1. 52ZrO2-32HfO2-16CaO glass (mol%): ML-r2SCAN+rVV10 (remark: a learned potential made the glass) Young's modulus 129 GPa
2. amorphous Al80Cu14Te6 oxide: ML-r2SCAN+rVV10 (remark: a learned potential made the glass) Young's modulus 142 GPa
3. Si0.86Mg0.14O0.656N0.802 glass: ML-r2SCAN+rVV10 (remark: a learned potential made the glass) Young's modulus 168 GPa
4. Na59N41 glass (mass density 2.738 g cm⁻³): ML-r2SCAN+rVV10 (remark: a learned potential made the glass) Young's modulus 73 GPa